ML-DD-RSH-CAM predicts that N vacancy in KHf2N3 in P-3m1 (remark: further charges may be stable) has a charge-state transition level (0/+1) referenced to the VBM of 2.92 eV.
ML-DD-RSH-CAM gives a native Cl interstitial in tungsten dichloride dioxide in Pmc21 (remark: further charges may be stable) a charge-state transition level (0/+1) referenced to the VBM of 3.18 eV.
ML-r²SCAN+rVV10 with HSE06 band edges predicts that a native N interstitial in Ba3SbN in P63/mmc (remark: further charges may be stable) has a charge-state transition level (0/+1) referenced to the VBM of 0.54 eV.
ML-r²SCAN with HSE06 band edges gives Zn on N's site in Zn2N2O7 in C2/c (remark: further charges may be stable) a charge-state transition level (0/+1) referenced to the VBM of 1.75 eV.
ML-r²SCAN with HSE06 band edges predicts that an Al antisite on the Bi site in BaSr3Al2Bi2Te10 in P-1 (remark: further charges may be stable) has a charge-state transition level (0/+1) referenced to the VBM of 0.14 eV.
ML-r²SCAN with HSE06 band edges gives As on Se's site in Ba2P2Se6 in P21/c (remark: further charges may be stable) a charge-state transition level (0/+1) referenced to the VBM of 0.75 eV.
ML-r²SCAN+rVV10 with HSE06 band edges predicts that Cu vacancy in Tl2CuVSe4 in C2/c (remark: further charges may be stable) has a charge-state transition level (0/+1) referenced to the VBM of 0.12 eV.
ML-r²SCAN+rVV10 with HSE06 band edges gives Cu on Mg's site in MgSnAsP in I212121 (remark: further charges may be stable) a charge-state transition level (0/+1) referenced to the VBM of 0.13 eV.
ML-r²SCAN with HSE06 band edges predicts that an O monovacancy in yttrium oxysulfide in P-3m1 (remark: further charges may be stable) has a charge-state transition level (0/+1) referenced to the VBM of 2.90 eV.
ML-DFT-HSE06 predicts that interstitial O in BiAsN2O8 in Pmc21 (remark: further charges may be stable) has a charge-state transition level (0/+1) referenced to the VBM of 1.13 eV.
ML-DFT-HSE06 gives vanadium-site Al in calcium metavanadate in C2/m (remark: further charges may be stable) a charge-state transition level (0/+1) referenced to the VBM of 1.62 eV.
ML-DFT-HSE06 predicts that a F antisite on the O site in ErMoO4F in C2/m (remark: further charges may be stable; 4f levels left out) has a charge-state transition level (0/+1) referenced to the VBM of 3.84 eV.
ML-DD-RSH-CAM gives Al on Zn's site in CuZn3InS5 in P1 (remark: further charges may be stable) a charge-state transition level (0/+1) referenced to the VBM of 2.98 eV.
ML-r²SCAN with HSE06 band edges gives interstitial Zr in GeZrO4 in P-4m2 (remark: further charges may be stable) a charge-state transition level (0/+1) referenced to the VBM of 4.41 eV.
ML-DFT-HSE06 predicts that an O monovacancy in C16H16N4O in P-1 (remark: further charges may be stable) has a charge-state transition level (0/+1) referenced to the VBM of 0.65 eV.
ML-r²SCAN+rVV10 with HSE06 band edges predicts that a native Bi interstitial in intermetallic BaCa2Bi2 in P-3m1 (remark: further charges may be stable) has a charge-state transition level (0/+1) referenced to the VBM of 0.74 eV.
ML-DFT-HSE06 gives Co-site Dy in LiCoSi2O6 in C2/c (remark: further charges may be stable; 4f levels left out) a charge-state transition level (0/+1) referenced to the VBM of 0.77 eV.
ML-r²SCAN with HSE06 band edges predicts that a H antisite on the C site in C10H6O4 in P21/c (remark: further charges may be stable) has a charge-state transition level (0/+1) referenced to the VBM of 1.12 eV.
ML-DD-RSH-CAM gives Bi-site Sn in YBiSe3 (yttrium bismuth selenide) in P21/m (remark: further charges may be stable) a charge-state transition level (0/+1) referenced to the VBM of 0.90 eV.
ML-DD-RSH-CAM gives O vacancy in CuSi4O8N2Cl in P21/m (remark: further charges may be stable) a charge-state transition level (0/+1) referenced to the VBM of 2.48 eV.
ML-DD-RSH-CAM predicts that Pb-site La in lead telluride in Fm-3m (remark: further charges may be stable) has a charge-state transition level (0/+1) referenced to the VBM of 1.05 eV.
ML-DFT-HSE06 predicts that Mg-site Ru in Mg3MoN4 (magnesium molybdenum nitride) in Pmn21 (remark: further charges may be stable) has a charge-state transition level (0/+1) referenced to the VBM of 2.29 eV.
ML-r²SCAN+rVV10 with HSE06 band edges gives interstitial Ge in Na6Sn7Ge5As8P6 in Pmc21 (remark: further charges may be stable) a charge-state transition level (0/+1) referenced to the VBM of 0.62 eV.
ML-DD-RSH-CAM predicts that Se-site Cl in Ge4Se9 in Pca21 (remark: further charges may be stable) has a charge-state transition level (0/+1) referenced to the VBM of 1.62 eV.
ML-r²SCAN with HSE06 band edges gives O-site Cl in lead hydroxyiodide in Pnma (remark: further charges may be stable) a charge-state transition level (0/+1) referenced to the VBM of 2.63 eV.
ML-DFT-HSE06 predicts that Mo at an interstitial site in tetragonal chalcocite (copper(I) sulfide) (remark: further charges may be stable) has a charge-state transition level (0/+1) referenced to the VBM of 0.84 eV.
ML-r²SCAN with HSE06 band edges gives Zn-site Dy in columbite-type zinc metavanadate (remark: further charges may be stable; 4f levels left out) a charge-state transition level (0/+1) referenced to the VBM of 2.78 eV.
ML-DFT-HSE06 gives Ge-site vanadium in sodium orthogermanate in P-1 (remark: further charges may be stable) a charge-state transition level (0/+1) referenced to the VBM of 3.18 eV.
ML-r²SCAN with HSE06 band edges predicts that O vacancy in Ba3Ca6ZnB4O16 in P63/mmc (remark: further charges may be stable) has a charge-state transition level (0/+1) referenced to the VBM of 3.29 eV.
ML-DD-RSH-CAM gives Cr on Zn's site in AgZnPO4 in P21/c (remark: further charges may be stable) a charge-state transition level (0/+1) referenced to the VBM of 2.79 eV.
ML-DFT-HSE06 gives a Si monovacancy in ordered Sn0.875Si0.125O2 in Immm (remark: further charges may be stable) a charge-state transition level (0/+1) referenced to the VBM of 1.04 eV.
ML-r²SCAN with HSE06 band edges predicts that O-site N in garnet-type Ca3In2Si3O12 (remark: further charges may be stable) has a charge-state transition level (0/+1) referenced to the VBM of 1.91 eV.